Estimates for ideal, clean interfaces

1. Fm-3m KBr(100) on P4/nmm LaSF(001): ML-estimated r2SCAN+rVV10 ideal work of separation 0.2 J m-2
2. ZrRu(110) covered by TaSi2(10-10): ML-estimated r2SCAN+rVV10 ideal work of separation 4.4 J m-2
3. ScGe2(021) covered by Ni(100): ML-estimated r2SCAN+rVV10 ideal work of separation 3.4 J m-2
4. Fd-3m HfW2(110) on I4/mcm V5Si3(110): ML-estimated r2SCAN+rVV10 ideal work of separation 5.3 J m-2
5. PtIn2(110) covered by CoPt(101): ML-estimated r2SCAN+rVV10 ideal work of separation 2.7 J m-2
6. bcc W(100) covered by Nb(111): ML-estimated r2SCAN+rVV10 ideal work of separation 6 J m-2
7. Fm-3m Co2MnSi(211) on Fm-3m NaCl(100): ML-estimated r2SCAN+rVV10 (remark: this method failed a lab check: work of separation) ideal work of separation 0.5 J m-2
8. V6Si5(010) covered by YAg(100): ML-estimated r2SCAN+rVV10 ideal work of separation 3.2 J m-2
9. Pnma Sr2Si(001) on R-3m NaInS2(10-14): ML-estimated r2SCAN+rVV10 ideal work of separation 1 J m-2
10. AlGaAs2(001) [zincblende (100)] covered by LaNi2(100): ML-estimated r2SCAN+rVV10 (remark: this method failed a lab check: work of separation) ideal work of separation 2.4 J m-2
11. R-3m Sr2NBr(10-14) on P-3m1 SrMg2N2(0001): ML-estimated r2SCAN+rVV10 ideal work of separation 0.6 J m-2
12. Mo(110) on ZrSi(111) (FeB structure): ML-estimated r2SCAN+rVV10 (remark: this method has passed no lab check, and failed one on pairs that react) ideal work of separation 4.2 J m-2
13. WSe2(0001) covered by Mo2N(100): ML-estimated r2SCAN+rVV10 (remark: this method failed a lab check: work of separation) ideal work of separation 0.9 J m-2
14. Rh(100) covered by PtSn(10-10): ML-estimated r2SCAN+rVV10 ideal work of separation 3.2 J m-2
15. Pt2Si(101) covered by Fe(110): ML-estimated r2SCAN+rVV10 ideal work of separation 3.5 J m-2
16. AgScO2(01-12) covered by YSb(100): ML-estimated r2SCAN+rVV10 (remark: this method failed a lab check: work of separation) ideal work of separation 1.1 J m-2
17. Pt5Se4(001) covered by Y2C3(110): ML-estimated r2SCAN+rVV10 ideal work of separation 2.3 J m-2
18. I4/mcm Hf2Ge(112) on P63/mmc Nb2AlC(0001): ML-estimated r2SCAN+rVV10 ideal work of separation 4.4 J m-2
19. TiSe(10-10) covered by In(110): ML-estimated r2SCAN+rVV10 ideal work of separation 0.9 J m-2
20. CaF2(110) covered by TiW(111) [bcc (111)]: ML-estimated r2SCAN+rVV10 (remark: this method failed a lab check: work of separation) ideal work of separation 1.3 J m-2
21. Cs2PtCl6(100) covered by NdBO3(101): ML-estimated r2SCAN+rVV10 ideal work of separation 0.3 J m-2
22. R-3m Ba3V2O8(01-12) on F-43m CuBr(110): ML-estimated r2SCAN+rVV10 ideal work of separation 0.6 J m-2
23. CaCd2Sb2(10-11) covered by hexagonal BN(0001): ML-estimated r2SCAN+rVV10 ideal work of separation 0.3 J m-2
24. MnTiO3(01-12) covered by YB6(110): ML-estimated r2SCAN+rVV10 (remark: this method failed a lab check: work of separation) ideal work of separation 2.1 J m-2
25. scheelite-type PbWO4(101)/Pd(001) interface: ML-estimated r2SCAN+rVV10 (remark: this method failed a lab check: a work of adhesion's change between two substrates) ideal work of separation 0.9 J m-2
26. IrF3(0001) covered by CsCuO(110): ML-estimated r2SCAN+rVV10 ideal work of separation 1.3 J m-2
27. PrH2(111) covered by Ru(0001): ML-estimated r2SCAN+rVV10 ideal work of separation 2.9 J m-2
28. ScCl3(0001) covered by AgScO2(0001): ML-estimated r2SCAN+rVV10 ideal work of separation 0.5 J m-2
29. Pd(111) covered by Nb3Al2C(100): ML-estimated r2SCAN+rVV10 ideal work of separation 4.5 J m-2
30. LaNi2(111) covered by fcc Co(100): ML-estimated r2SCAN+rVV10 ideal work of separation 2.9 J m-2
31. RbO(001) covered by GaSb(110): ML-estimated r2SCAN+rVV10 ideal work of separation 0.3 J m-2
32. RuO2(100) covered by Bi(0001): ML-estimated r2SCAN+rVV10 ideal work of separation 0.6 J m-2